Surrogate-model predictions

1. beta-gallium sesquioxide, Mo_Ga-Zn_Ga associate: ML-predicted HSE pairing energy (Mo_Ga (q = +1) + Zn_Ga (q = -1) → (Mo_Ga-Zn_Ga) (q = 0), > 0 is attractive) 0.51 eV
2. diamond (carbon), O_C-Fe_i associate: ML-HSE pairing energy (O_C (q = +1) + Fe_i (q = +1) → (O_C-Fe_i) (q = +2), > 0 is attractive) 1.37 eV